Machine-learning estimates (not calculations):

Compound; Space group; Case; Theory; Remark; Result
lanthanum rhodium silicide (La2RhSi2); C2/m; -; ML-DFT (r2SCAN); -; estimated VBM–CBM gap 0.00 eV
Ir(111)–LaAlO3(11−20) (rhombohedral perovskite type) interface; -; -; ML-r2SCAN+rVV10; this method failed a lab check; separation work 1.36 J/m^2
neodymium selenide (Nd7Se10); Cc; (010) surface plane; ML-BEEF-vdW, on RPBE's structures; -; BEEF-vdW hydrogen adsorption energy E_ads -0.56 eV
Na2Sb4O11; R-3c; -; ML-hybrid DFT (HSE06); -; estimated VBM–CBM gap 3.33 eV